Approximate values: calculated results with some random noise added.

[approximate HSE06] The acceptor ionization energy (0/-1) for a Cd–Zn defect pair (Cd_In–Zn_In) in InP (remark: the host may rearrange around Cd_In–Zn_In(0); Cd_In–Zn_In(-1) may not be converged) is about -0.5 eV.
Our approximate PBE0 estimate of the (+2/0) charge transition level above the VBM for an In–vacancy defect pair (In_Ga–V_O) in monoclinic Ga2O3 is about 2.63 eV.
This section concerns a Si–Ti defect pair (Si_Hf–Ti_Hf) in HfSiO4 (I41/amd) (remark: Si_Hf–Ti_Hf(-4) may not be converged), whose (-3/-4) charge transition level above the VBM in approximate HSE06 is about 6.3 eV.
If approximate r2SCAN is used for a Li–S defect pair (Li_Ga–S_N) in GaN, the resulting acceptor ionization energy (0/-1) is about 0.0 eV.
Based on approximate PBE0, the (0/-2) charge transition level above the VBM for C on O's site next to C on O's site in monoclinic ZrO2 (P21/c) (remark: a level of C_O–C_O may be missing) is estimated at about 4.66 eV.
For the (+1/0) charge transition level above the VBM of Mn on Ga's site next to interstitial Li in wurtzite GaN (P63mc), approximate r2SCAN yields 0.90 eV.
Property: (+2/0) charge transition level above the VBM; system: a Zr–O defect pair (Zr_Hf–O_i) in polar orthorhombic HfO2 (Pca21) (remark: the host may rearrange around Zr_Hf–O_i(+2)); approximate PBE0 value: 0.83 eV.
Evaluating the (+1/0) charge transition level above the VBM for a substitutional Ta impurity at the Zr site (Ta_Zr) in m-ZrO2 with approximate PBE0 gives 5.19 eV.
The short answer is that the approximate PBE0 acceptor ionization energy (0/-1) for an Al–vacancy defect pair (Al_La–V_La) in A-type La2O3 (remark: the host may rearrange around Al_La–v_La(0); the host may rearrange around Al_La–v_La(-1); Al_La–v_La can rearrange into a lower defect) is 1.18 eV.
As for a F–vacancy defect pair (F_O–V_O) in bromellite (BeO), the acceptor ionization energy (0/-1) with approximate HSE06 comes out at 7.4 eV.
The approximate HSE06 result for the (+2/0) charge transition level above the VBM of a S–Se defect pair (S_As–Se_As) in GaAs (remark: the host may rearrange around S_As–Se_As(0)) is 1.2 eV.
The approximate PBE0 data give the (+1/0) charge transition level above the VBM for a Sc vacancy (V_Sc) in cubic Sc2O3 (remark: the host may rearrange around v_Sc(+1)) as 1.40 eV.
